Estimates from a network trained on simulations for known or invented materials (not simulated directly)

Calculations on Ga4GeS4 [Pa-3] (T = 300 K) with ML-r2SCAN meta-GGA yield a monoisotopic lattice thermal conductivity of 9.6 W/mK.
With ML-r2SCAN meta-GGA, we obtain for a-SiO2/(Ge,Mo)O_x/a-HfO2 (Ge:Mo = 50:50 in the interlayer) (remark: a learned potential made the glass; this method failed a lab check; the HfO2 is largely crystalline) a ΔV_T of -0.189 V.
With ML-r2SCAN with HSE06's shift, we obtain for amorphous Pb22.9Hf11.4La4.1W2.4O59.2 (remark: a learned potential made the glass; this method failed a lab check) a predicted optical band gap E_g from the Tauc plot of 3.02 eV.
Calculations on Al2Ag2HgGe2Se5 [C2/c] with ML-r2SCAN meta-GGA yield a mean linear CTE at room temperature of 10.1 ppm/K.
With ML-r2SCAN+rVV10, we obtain for the (2-1-13) surface of AgCd2InO4 [R-3] a surface energy σ of 1.02 J m⁻².
With ML-r2SCAN meta-GGA, we obtain for Ti6Sn2C [P-3m1] an E_f of -0.52 eV/atom.
Calculations on Fm-3m Ir(110) on Ia-3 Y2O3(110) with ML-r2SCAN+rVV10 (remark: this method failed a lab check) yield a separation work of 2.34 J m⁻².
Calculations on the CdSTe (Te content 25%)/In0.0625Ga0.9375As0.1875Sb0.8125 interface (substrate: InP(001)) with ML-HSE06+SOC (remark: this method failed a lab check) yield a conduction band offset of In0.0625Ga0.9375As0.1875Sb0.8125 with respect to CdS0.75Te0.25 of 0.54 eV.
Calculations on FrMg2O5 [Pnma] with ML-r2SCAN+rVV10 yield an incompressibility of 52 GPa.
Calculations on CaLaIrO6 [P-31c] with ML-r2SCAN, quasi-harmonic to first order yield an α_V/3 at room temperature (r2SCAN) of 8.2 ppm/K.
Calculations on BaCoTeO5 [C2/c] (T = 300 K) with ML-r2SCAN+U yield a monoisotopic lattice thermal conductivity of 4.3 W/mK.
Calculations on Ga3ScN4 [Pm] with ML-HSE06 with spin-orbit coupling where it matters, over all directions yield a CBM effective mass of 0.265 m₀.
With an ML model of a learned potential, we obtain for amorphous 81SiO2–16MgO–3TiO2 (mol%) a ρ_mass of 2.27 g/cm^3.
Calculations on In0.375Ga0.625As0.875Sb0.125/GaAs0.375Sb0.625 on InP(001) with ML-HSE06+SOC (remark: this method failed a lab check) yield a valence band offset of In0.375Ga0.625As0.875Sb0.125 with respect to GaAs0.375Sb0.625 of -0.34 eV.
Calculations on the cubic ZrIr3(111)/orthorhombic YCuS2(001) interface with ML-r2SCAN+rVV10 with HSE06 band edges (remark: this method failed a lab check) yield an n-SBH of 0.91 eV.
With ML-r2SCAN meta-GGA, we obtain for Y3Co10N20 [C2] an incompressibility of 154 GPa.